Predictions of a model fitted to DFT for known or invented materials:

ML-r2SCAN run on praseodymium iron germanide PrFeGe2 (space group P-1, No. 2) finished: phonon-limited resistivity at 300 K = 92 μΩ cm
ML-r2SCAN run on gold copper telluride AuCu2Te (space group I4/mmm, No. 139) finished: phonon-limited resistivity at 300 K = 30.2 μΩ cm
ML-PBEsol run on Sc2TeS (space group Fm-3m, No. 225) finished: phonon-limited resistivity at 300 K = 56 μΩ cm
ML-PBEsol run on Ba3La6Bi2NO3 (space group P-4m2, No. 115) finished: phonon-limited resistivity at 300 K = 51 μΩ cm